Crystal, Space group, Case, Method, Remark, Donor level (+1/0) above Ev [eV]
InSiP3, "Pnma, No. 62", C_P defect, ML-r2SCAN with HSE06 band edges, further charges may be stable, 0.01
HfLiSbS4, "Imma, No. 74", Nb_Hf defect, ML-r2SCAN+rVV10 with HSE06 band edges, further charges may be stable, 0.73
silicon carbide, "F-43m, No. 216", Li_i defect, ML-HSE06, further charges may be stable, 2.16
In2GeSe, "I-42d, No. 122", Ni_In defect, ML-HSE06, further charges may be stable, 0.01